Estimated by a model fitted to DFT

Compound	Case	Method	Migration barrier [eV]
zinc-blende CdTe	vacancy-mediated Ta diffusion on the Cd sublattice, 1+ charge state	ML-estimated r2SCAN	1.59